Estimates, from a fitted model

For each compound: ML-estimated E_g [eV]; ML-estimated Debye temperature [K]; ML-estimated bulk modulus K [GPa]; ML-estimated thermal conductivity [W/mK]; ML-estimated atomic volume [Å³]
NaLaSe3 = 1.8, 198, 33.9, 0.92, 27.2
O0.03Si0.97 = 1.0, 577, 94, 29.5, 19.87
barium tantalum vanadium oxide Ba4TaV3O12 = 0.77, 431, 145, 1.79, 13.03
GaSe0.38Te0.62 = 1.6, 191, 34.3, 6.4, 27.6
barium manganese zinc nitride Ba3Mn0.3Zn0.7N3 = 0.8, 222, 49.9, 1.17, 22.6
Li6Cu(WO5)2 = 2.6, 467, 101, 2.68, 9.53
Cs2Cd0.73Hg5.27S7 = 1.7, 151, 36.7, 0.462, 27.6
Te0.75Se0.25 = 0.66, 153, 19.9, 1.41, 31.2